Compound  Space group  Method  Shear modulus G [GPa]
trigonal LuSc2N3  No. 164  ML-r2SCAN  162
rhombohedral Y3TcIr3Pd2  No. 166  ML-r2SCAN  59
orthorhombic HfW4O6  No. 36  ML-r2SCAN+U  101
orthorhombic LaCu6Al6  No. 71  ML-r2SCAN  75